Surrogate-model predictions

{"formula": "m-HfO2", "case": "Va_Hf-Ba_Hf", "xc": "ML-HSE06", "remark": "shallow levels aren't counted", "(6−/4−) CTL above the VBM [eV]": 3.08}
{"formula": "alpha-BeO", "case": "Va_Be-Lu_Be", "xc": "ML-estimated HSE06", "remark": "shallow levels aren't counted", "(1−/0) CTL above the VBM [eV]": 2.05}
{"formula": "HfO4Zr", "sg": "Pc", "case": "Ti_Zr-Al_Hf, ordered alloy", "xc": "ML-estimated HSE06", "remark": "shallow levels aren't counted", "(3−/2−) CTL above the VBM [eV]": 5.26}
{"formula": "B4 OZn", "case": "Zn_O-Cu_Zn", "xc": "surrogate HSE06", "remark": "shallow levels aren't counted", "(0/1+) CTL above the VBM [eV]": 2.15}
{"formula": "α-Al2O3", "sg": "R-3c", "case": "Hf_Al-Fe_Al", "xc": "ML-predicted HSE06", "remark": "shallow levels aren't counted", "(1+/2+) CTL above the VBM [eV]": 0.69}
{"formula": "zinc-blende AsB", "case": "Ta_B-Be_B", "xc": "surrogate HSE06", "remark": "shallow levels aren't counted", "(1−/0) CTL above the VBM [eV]": 1.68}
{"formula": "C", "sg": "Fd-3m", "case": "Bi on C's site next to vanadium (V, which isn't a vacancy) on C's site", "xc": "surrogate HSE06", "remark": "shallow levels aren't counted", "(1+/2+) CTL above the VBM [eV]": 1.09}
{"formula": "diamond cubic Si", "sg": "Fd-3m", "case": "Co_i-Au_Si", "xc": "surrogate HSE06", "remark": "shallow levels aren't counted", "(0/1+) CTL above the VBM [eV]": 0.3}
{"formula": "c-In2O3", "case": "Co_i-Si_In", "xc": "estimated HSE06", "remark": "shallow levels aren't counted", "(3+/4+) CTL above the VBM [eV]": 0.62}
{"formula": "hexagonal La2O3", "sg": "P-3m1", "case": "Sb_La-S_O", "xc": "ML-predicted HSE06", "remark": "shallow levels aren't counted", "(4+/6+) CTL above the VBM [eV]": 1.16}
{"formula": "InGaZnO4", "sg": "P2/m", "case": "B on Ga's site next to a vacancy of In, an ordered alloy", "xc": "ML-HSE06", "remark": "shallow levels aren't counted", "(2−/0) CTL above the VBM [eV]": 1.36}
{"formula": "cuprite Cu2O", "case": "Ge_Cu-C_Cu", "xc": "ML-HSE06", "remark": "shallow levels aren't counted", "(0/1+) CTL above the VBM [eV]": 0.99}
{"formula": "4H-SiC", "sg": "P63mc", "case": "Ta on C's site next to interstitial F", "xc": "surrogate HSE06", "remark": "shallow levels aren't counted", "(0/1+) CTL above the VBM [eV]": 0.87}
{"formula": "rutile GeO2", "sg": "P42/mnm", "case": "Al on Ge's site next to C on Ge's site", "xc": "ML-estimated HSE06", "remark": "shallow levels aren't counted", "(1−/0) CTL above the VBM [eV]": 0.83}
{"formula": "2H-S2W", "sg": "P63/mmc", "case": "S_i-Zr_W", "xc": "ML-HSE06", "remark": "shallow levels aren't counted", "(2−/1−) CTL above the VBM [eV]": 0.61}
{"formula": "CaF2", "sg": "Fm-3m", "case": "P on Ca's site next to interstitial Be", "xc": "ML-HSE06", "remark": "shallow levels aren't counted", "(3−/2−) CTL above the VBM [eV]": 8.3}